Machine-learning estimates, not calculations

Pt(110) deposited on PtO₂(100) was studied in ML-r2SCAN+rVV10 (remark: this method failed a lab check: work of separation), where its ideal work of separation equals 2.79 J/m2.
Within ML-r2SCAN+rVV10, CaI₂(0001) deposited on KErS₂(0001) is found to have an ideal work of separation of 0.15 J/m2.